# Output of a DFT surrogate for real and hypothetical materials (not first-principles results)

[ML-r2SCAN+rVV10] RbSb2F7 (P21/c, no. 14): effective mass of a hole (m*_h) = 5.0 m₀
[ML-r²SCAN] ordered BeTe0.25S0.75 (R3m, no. 160): high-frequency dielectric constant ε_∞ (r2SCAN) = 5.47
[ML-r²SCAN] silicon diarsenide(102) slab (Pnma, no. 62): surface energy per unit area = 0.28 J/m^2
[ML-PBEsol] SrAu2Ga(11-26) slab (R-3m, no. 166): E_vac − E_F = 3.42 eV
[ML-r2SCAN with HSE06's shift] amorphous Si46B33Al21 oxynitride with 50% N (remark: a learned potential made the glass; this method failed a lab check): estimated Tauc-plot optical bandgap = 5.08 eV
[ML-r²SCAN] a-La41Zr27Ta20Si12 (at.%) (remark: a learned potential made the glass; the modulus is about 15% above a fully relaxed glass's): Young's modulus E = 50.1 GPa
[ML-HSE06] melt-quenched amorphous Si27Sb29Se44 (at.%) (remark: a learned potential made the glass): estimated bandgap energy with band tails omitted = 1.86 eV
[ML-r²SCAN] RaNd2CoS5 (I4/mcm, no. 140): average electron effective mass = 1.87 m₀